Machine-learned estimates follow: all values approximate what the named method would give, and none is a calculation or measurement. Some random noise has been added.

If ML-r2SCAN is used for an overlayer of Al(111) on C49-type TiSi2(010) with a sheet density of 1.0e15 Si atoms per cm² at the buried interface (remark: not checked against measurements), the resulting relaxed work of separation (cost per unit area of detaching the film, with the impurity on the more favourable face) is about 1.4 J/m2.
Property: relaxed separation work; system: the Cu(001)-on-α-cristobalite-type SiO2(101) interface carrying a sheet density of 6.1e14 H atoms per cm² (remark: not checked against measurements); ML-r2SCAN value: 0.2 J/m².
The ML-r2SCAN+rVV10 relaxed film-substrate work of separation for the Li(110)/B-ended TiB2(0001) (aluminium diboride structure) junction incorporating 8.8 atoms/nm² of O (remark: this method has passed no lab check, and failed one on pairs that react) is about 0.47 J/m2.
Next is zircon-type YVO4(100) coated with Re(0001), with a sheet density of 1.1e15 S atoms per cm² at the boundary (remark: not checked against measurements), where ML-r2SCAN puts the relaxed film-substrate work of separation at about 0.13 J/m2.
We consider an extra Ru atom between lattice sites at an interface site in the amorphous Ga0.9Al0.1O1.5/Si(001) stack (remark: an idealized interface; a learned potential made the glass), for which the ML-r2SCAN interface segregation energy is -0.5 eV.
The short answer is that the ML-r2SCAN work of separation (relaxed, with the impurity staying on whichever surface gives the lower energy) for Pt(001) on NaTaO3(120) (orthorhombic perovskite structure) with Si at 7.5 atoms per nm² trapped beneath the film (remark: not checked against measurements) is 1.2 J/m2.
Evaluating the segregation energy per atom (most stable interface position minus a position inside the semiconductor) for interstitial vanadium in the interfacial region of Rh (fcc)/Ge(110) (remark: an idealized interface) with ML-r2SCAN gives -3.13 eV.
Next is Cu(111) on ilmenite-type ZnTiO3(0001) with 1.2e15 atoms/cm² of Mn trapped beneath the film (remark: this method failed a lab check: a work of adhesion's change between two substrates), where ML-r2SCAN+rVV10 puts the relaxed work of separation (cost per unit area of detaching the film, with the impurity on the more favourable face) at 2.4 J/m2.
At the ML-HSE06 level, the pair dissociation energy (energy needed to split the neutral pair into isolated neutral defects) for the nearest-neighbour pair of Sr on the Ti sublattice and one Ta atom in an interstitial position in rutile TiO2 is about 5.64 eV.
Result for the Zr(0001)/rhombohedral trifluoride-type AlF3(11-20) boundary decorated with 7.7 atoms/nm² of Mg (remark: not checked against measurements), ML-r2SCAN level, work of separation (relaxed, with the impurity staying on whichever surface gives the lower energy): 0.8 J/m2.
Evaluating the relaxed separation work for Mo(110) deposited over 7.8e14 atoms/cm² of C on polar orthorhombic hafnia-type ZrO2(210) (remark: this method failed a lab check: a work of adhesion's change between two substrates) with ML-r2SCAN+rVV10 gives 1.4 J/m².
Note that the ML-r2SCAN+rVV10 separation energy per unit area (after relaxation, impurity kept on the side that minimizes the energy) for Au(111) bonded to BeO(11-20) (wurtzite structure) with a sheet density of 2.0e14 B atoms per cm² in between (remark: this method failed a lab check: a work of adhesion's change between two substrates) is 0.51 J/m².
